{"compound": "bilayer CoPS3", "method": "ML-r2SCAN+rVV10", "remark": "this method failed a lab check", "work of adhesion (Wad) [J/m2]": 0.294}
{"compound": "BL Al2Se5", "method": "ML-r2SCAN+rVV10", "remark": "this method failed a lab check", "work of adhesion (Wad) [J/m2]": 0.269}
{"compound": "BL InSb2Te4Cl", "method": "ML-r2SCAN+rVV10", "remark": "this method failed a lab check", "work of adhesion (Wad) [J/m2]": 0.304}
{"compound": "bilayer VAgAs2S6", "method": "ML-r2SCAN+rVV10", "remark": "this method failed a lab check", "work of adhesion (Wad) [J/m2]": 0.288}
{"compound": "BL NbOCl2", "method": "ML-r2SCAN+rVV10", "remark": "this method failed a lab check", "work of adhesion (Wad) [J/m2]": 0.218}
{"compound": "BL W3Te4", "method": "ML-r2SCAN+rVV10", "remark": "this method failed a lab check", "work of adhesion (Wad) [J/m2]": 0.356}
{"compound": "BL Mg2Ga2Se5", "method": "ML-r2SCAN+rVV10", "remark": "this method failed a lab check", "work of adhesion (Wad) [J/m2]": 0.250}
{"compound": "BL Zr5Se2S4", "method": "ML-r2SCAN+rVV10", "remark": "this method failed a lab check", "work of adhesion (Wad) [J/m2]": 0.397}
{"compound": "bilayer Sn3RhTe8", "method": "ML-r2SCAN+rVV10", "remark": "this method failed a lab check", "work of adhesion (Wad) [J/m2]": 0.410}
{"compound": "BL Bi2AgS4", "method": "ML-r2SCAN+rVV10", "remark": "this method failed a lab check", "work of adhesion (Wad) [J/m2]": 0.403}
{"compound": "BL Sb2PO5(OH)", "method": "ML-r2SCAN+rVV10", "remark": "this method failed a lab check", "work of adhesion (Wad) [J/m2]": 0.318}
{"compound": "BL NbRuTe4", "method": "ML-r2SCAN+rVV10", "remark": "this method failed a lab check", "work of adhesion (Wad) [J/m2]": 0.372}
{"compound": "bilayer Ta2PdSr6", "method": "ML-r2SCAN+rVV10", "remark": "this method failed a lab check", "work of adhesion (Wad) [J/m2]": 0.333}
{"compound": "BL AlITe", "method": "ML-r2SCAN+rVV10", "remark": "this method failed a lab check", "work of adhesion (Wad) [J/m2]": 0.188}
{"compound": "BL Ta2MoS6", "method": "ML-r2SCAN+rVV10", "remark": "this method failed a lab check", "work of adhesion (Wad) [J/m2]": 0.368}
{"compound": "BL NbTe2I2", "method": "ML-r2SCAN+rVV10", "remark": "this method failed a lab check", "work of adhesion (Wad) [J/m2]": 0.238}